Properties predicted by machine learning for known or invented materials.

NbTe$_3$P$_4$Br$_4$ (P4/nmm, #129) | ML-r2SCAN+rVV10 | mean electron mass 1.7 m_e
K$_8$Bi$_2$Po (C2/c, #15) | ML-r2SCAN+rVV10 | mean electron mass 0.14 m_e
H$_4$C$_3$S$_2$N (Cm, #8) | ML-DFT (r2SCAN) | mean electron mass 2.6 m_e
Na3Tl2I5 (R-3m) | ML-r2SCAN+rVV10 | mean electron mass 0.5 m_e
Rb$_2$Bi$_2$O$_7$ (Imma, #74) | ML-DFT (r2SCAN) | mean electron mass 0.5 m_e
Te$_3$SI$_2$Br$_6$ (C2, #5) | ML-r2SCAN+rVV10 | mean electron mass 0.8 m_e
ZnVAsO$_6$ (P$\bar{3}$1c, #163) | ML-DFT (r2SCAN) | mean electron mass 1.1 m_e
C$_{12}$H$_{28}$O$_4$V$_2$PtIr$_4$ (P$\bar{1}$, #2) | ML-r2SCAN+rVV10 | mean electron mass 9 m_e
Ag2ZnSiO4 (I-42m) | ML-r2SCAN+rVV10 | mean electron mass 0.3 m_e
Ba3Sr2Ca4Mg3Ge6O24 (P3) | ML-DFT (r2SCAN) | mean electron mass 0.4 m_e
CdMn7In16O32 (Cm) | ML-r2SCAN+U | mean electron mass 0.27 m_e
NaDy(SSe$_4$)$_2$·H$_2$Se (P3$_1$21, #152) | ML-DFT (r2SCAN) | mean electron mass 0.7 m_e
Rb$_4$As$_2$S$_9$ (C2/c, #15) | ML-r2SCAN+rVV10 | mean electron mass 2.1 m_e
Al$_2$MoO$_5$ (Pnnm, #58) | ML-DFT (r2SCAN) | mean electron mass 4 m_e
BaSnMnWO$_6$ (F$\bar{4}$3m, #216) | ML-r2SCAN+U | mean electron mass 1.5 m_e
YTiAsO$_6$ (P$\bar{3}$1c, #163) | ML-DFT (r2SCAN) | mean electron mass 1.6 m_e